Properties predicted by machine learning for real and hypothetical materials (not calculations).

According to ML-r2SCAN, HfFe4Sn in F-43m has a plasma frequency of 2.28 eV. At the ML-r2SCAN level, Ba15FeNi5O10(100) surface in No. 227 shows a surface energy of 0.39 J/m². According to ML-r2SCAN, the (11-21) surface of SmTc3B2 in P6/mmm has a surface energy of 2.15 J/m². At the ML-r2SCAN level, Sc16Ge15VO56 in No. 166 shows a bulk modulus of 213 GPa.